# Output of a DFT surrogate for possibly hypothetical materials

I4/mcm CoSn2(100) on I-42d ZnSnP2(101) was studied in ML-r²SCAN+rVV10 with HSE06 band edges (remark: this method failed a lab check), where its n-type Schottky barrier height equals 1.0 eV.
Within ML-r2SCAN, the (101̄0) Pd₂In₅ surface [P6₃/mmc] is found to have a work function φ of 4.1 eV.
Ba2Sr3As4 [P21/c] was studied in ML-r²SCAN+rVV10, where its hole effective mass mh* equals 1.2 m_e.
Within ML-r2SCAN, BaGeTe₂ [C2/m] is found to have a G of 12 GPa.
Within ML-HSE06, EuNa₂F₆ [Amm2] is found to have a predicted bandgap energy of 0.2 eV.
Within ML-r²SCAN with HSE06 band edges, a Zr₂Ag contact to Cd₂SeTe(001) (remark: this method failed a lab check) is found to have an n-type Schottky barrier height of -0.1 eV.
Within ML-r2SCAN, Tl₂Sr₄N [Pmna] is found to have a plasma frequency of 2.0 eV.
Within ML-PBEsol, Co₇Rh₉ [Pm3̄m] is found to have a resistivity ρ at 300 K of 8 μΩ-cm.
Re₂W₂O₁₃ [C2] was studied in ML-r²SCAN+U, where its G equals 19 GPa.
Within ML-r²SCAN+rVV10, the (101) Ga₃In₂Cu₃C₂S₆ surface [I4̄2m] is found to have an E_surf of 0.9 J m⁻².
an Er₅Si₃ contact to Si(110), with segregated Sb was studied in ML-r²SCAN with HSE06 band edges (remark: this method failed a lab check; 4f levels left out), where its n-type Schottky barrier height equals 0.3 eV.
Within ML-r2SCAN, Ta₂SrH₇ [P4mm] is found to have a formation enthalpy of -0.3 eV atom⁻¹.
Within ML-r²SCAN and r²SCAN+rVV10, Ta₂MgS₄ [Imm2] is found to have a static relative permittivity of 14.
Within ML-HSE06 with spin–orbit coupling, the Zn₀.₉₃₇₅Mg₀.₀₆₂₅O/Ga₀.₉₃₇₅In₀.₀₆₂₅N heterojunction (substrate: GaN(0001)) (remark: this method failed a lab check) is found to have a conduction band lineup (In₀.₀₆₂₅Ga₀.₉₃₇₅N measured from Mg₀.₀₆₂₅Zn₀.₉₃₇₅O) of 0.1 eV.
Within ML-r²SCAN+rVV10 with HSE06 band edges, a HfO₂(010) [Pbca]/ScPtSb(100) [F4̄3m] junction, fit 2 is found to have a valence band lineup (HfO₂ measured from ScPtSb) of -4.8 eV.
Within ML-HSE06, C₆H₁₀Br₂HgN₂S₄ [P1̄] is found to have a predicted bandgap energy of 3.9 eV.
the (010) C₂₄H₂₀O₂N₈W₁₆ surface [P1̄] was studied in ML-r²SCAN+rVV10, where its ionisation energy equals 4.1 eV.
Zn₃SeS₂ [Cc] was studied in ML-r2SCAN, where its bulk modulus B0 equals 74 GPa.
Within ML-r2SCAN, Pd₆NiSe₄ [Cmmm] is found to have a formation enthalpy of -0.2 eV atom⁻¹.
Within ML-HSE06, a substitutional Pd dopant in silicon [Fd3̄m] (remark: further charges may be stable) is found to have a charge-state transition level (0/+) referenced to the VBM of 0.3 eV.
Within an ML model of the study of adsorption in HSE06 (starting from r²SCAN's structures), the (130) Cu₆VNb₃Sc₃Si₃ surface [Cmcm] is found to have an adsorption energy E_ads of CO calculated with the HSE06 hybrid functional of -2.8 eV.
ScY₃Ca₆Rb₄S₁₃ [P1̄] was studied in ML-r²SCAN+rVV10, where its formation enthalpy equals -2.2 eV atom⁻¹.
the In₀.₀₆₂₅Al₀.₁₂₅Ga₀.₈₁₂₅As₀.₇₅P₀.₂₅/Ga₀.₆₂₅Al₀.₃₇₅As heterojunction (substrate: GaAs(001)) was studied in ML-HSE06 with spin–orbit coupling (remark: this method failed a lab check), where its valence band lineup (In₀.₀₆₂₅Al₀.₁₂₅Ga₀.₈₁₂₅As₀.₇₅P₀.₂₅ measured from Al₀.₃₇₅Ga₀.₆₂₅As) equals 0.1 eV.
Within ML-r²SCAN+U, the (011) HfNiMgO₄ surface [Imma] (from the bulk band edges) is found to have an ionisation energy of 4.5 eV.